Formula & Symmetry & Case & Theory & Result \\
\hline
Fr3LiFe3I4Br9 & P1 & at 300 K & ML-r²SCAN+U+rVV10 & phonon thermal conductivity of the isotopically pure crystal 0.245 W m⁻¹ K⁻¹ \\
AgMg2AlS4 & I-42m & - & ML-r²SCAN & mean κ$_{lat}$ at room temperature with no phonon–isotope scattering (r2SCAN phonon BTE) 3.7 W m⁻¹ K⁻¹ \\
Sr10Sn5As5P3N2 & P21/m & at 300 K & ML-r²SCAN+rVV10 & phonon thermal conductivity of the isotopically pure crystal 1.58 W m⁻¹ K⁻¹ \\
MgIn2GeSb4 & I-42m & - & ML-r²SCAN+rVV10 & mean κ$_{lat}$ at room temperature with no phonon–isotope scattering (r2SCAN phonon BTE) 8.0 W m⁻¹ K⁻¹ \\
ScHfWO6 & P42nm & at 300 K & ML-r²SCAN+U & phonon thermal conductivity of the isotopically pure crystal 9.8 W m⁻¹ K⁻¹ \\
ZrSi$_2$Mo$_3$W$_3$O$_{24}$ & R3, #146 & - & ML-r²SCAN & mean κ$_{lat}$ at room temperature with no phonon–isotope scattering (r2SCAN phonon BTE) 1.73 W m⁻¹ K⁻¹ \\
Ba3SrO4 & Cmmm & at 300 K & ML-r²SCAN+rVV10 & phonon thermal conductivity of the isotopically pure crystal 2.32 W m⁻¹ K⁻¹ \\
NaSb & Pbca & at 300 K & ML-r²SCAN+rVV10 & phonon thermal conductivity of the isotopically pure crystal 0.69 W m⁻¹ K⁻¹ \\
NaGaRh$_4$O$_8$ & F-43m, #216 & at 300 K & ML-r²SCAN & phonon thermal conductivity of the isotopically pure crystal 34 W m⁻¹ K⁻¹ \\
ordered Sn$_{0.75}$Ge$_{0.25}$S$_2$ & R-3m, #166 & temperature: 300 & ML-r²SCAN+rVV10 & mean κ$_{lat}$ at room temperature with no phonon–isotope scattering (r2SCAN phonon BTE) 8.5 W m⁻¹ K⁻¹ \\
BeZn$_3$Se$_4$ & I-42m, #121 & temperature: 300 & ML-r²SCAN+rVV10 & mean κ$_{lat}$ at room temperature with no phonon–isotope scattering (r2SCAN phonon BTE) 17.2 W m⁻¹ K⁻¹ \\
CsNi$_2$InS$_4$ & I-42m, #121 & - & ML-r²SCAN+rVV10 & mean κ$_{lat}$ at room temperature with no phonon–isotope scattering (r2SCAN phonon BTE) 2.61 W m⁻¹ K⁻¹ \\